Estimates from a network trained on simulations for real and hypothetical materials (not calculations)

Compound & Symmetry & Functional & Predicted band gap with spin-orbit coupling [eV] \\
\hline
BaCa2LaZn4 & R-3m & ML-r2SCAN & 0.00 \\